Estimates for ideal, clean interfaces

{"compound": "P-1 Mg2V2O7(001) on P-1 Bi4O7(010)", "method": "ML-estimated r2SCAN+rVV10", "work of separation [J/m²]": 0.89}
{"compound": "P4/mmm PdHg(110) on R-3m RbLaO2(0001)", "method": "ML-estimated r2SCAN+rVV10", "remark": "this method failed a lab check: work of separation", "work of separation [J/m²]": 0.39}
{"compound": "W(110) on WO3(010)", "method": "ML-estimated r2SCAN+rVV10", "remark": "this method failed a lab check: a work of adhesion's change between two substrates", "work of separation [J/m²]": 1.86}
{"compound": "Pm-3m TiIr3(100) on F-43m ZrCoBi(100)", "method": "ML-estimated r2SCAN+rVV10", "remark": "this method failed a lab check: work of separation", "work of separation [J/m²]": 3.95}
{"compound": "Fe(110) on YSi(111)", "method": "ML-estimated r2SCAN+rVV10", "remark": "this method has passed no lab check, and failed one on pairs that react", "work of separation [J/m²]": 3.13}
{"compound": "tetragonal Zr3Ge(100) deposited on TaN(10-11) [P-62m]", "method": "ML-estimated r2SCAN+rVV10", "work of separation [J/m²]": 4.14}
{"compound": "α-Ti2Se(010) deposited on trigonal TiTe2(0001)", "method": "ML-estimated r2SCAN+rVV10", "work of separation [J/m²]": 1.3}
{"compound": "Zr(0001) on brookite-structured TiO2(001)", "method": "ML-estimated r2SCAN+rVV10", "remark": "this method failed a lab check: a work of adhesion's change between two substrates", "work of separation [J/m²]": 2.8}
{"compound": "tetragonal PdHg(101) deposited on hexagonal Hf3Al3C5(0001)", "method": "ML-estimated r2SCAN+rVV10", "work of separation [J/m²]": 2.94}
{"compound": "cubic SrTl(110) deposited on rhombohedral InSe(0001)", "method": "ML-estimated r2SCAN+rVV10", "remark": "this method failed a lab check: work of separation", "work of separation [J/m²]": 0.64}
{"compound": "Fm-3m NaF(100) on P42/mnm SnO2(110)", "method": "ML-estimated r2SCAN+rVV10", "work of separation [J/m²]": 1}
{"compound": "P63/mmc Mg(10-10) on C2/c ZnSiO3(100)", "method": "ML-estimated r2SCAN+rVV10", "remark": "this method failed a lab check: work of separation", "work of separation [J/m²]": 2.31}
{"compound": "Zn(0001) on SrHfO3(001)", "method": "ML-estimated r2SCAN+rVV10", "remark": "this method failed a lab check: a work of adhesion's change between two substrates", "work of separation [J/m²]": 0.83}
{"compound": "Pm-3m Cu3Au(111) on Fm-3m SnF3(100)", "method": "ML-estimated r2SCAN+rVV10", "remark": "this method failed a lab check: work of separation", "work of separation [J/m²]": 0.5}
{"compound": "hexagonal TaB2(0001) deposited on rhombohedral ScCl3(0001)", "method": "ML-estimated r2SCAN+rVV10", "remark": "this method failed a lab check: work of separation", "work of separation [J/m²]": 0.35}
{"compound": "tetragonal Mo2B(211) deposited on hexagonal NbN(10-10)", "method": "ML-estimated r2SCAN+rVV10", "work of separation [J/m²]": 3.3}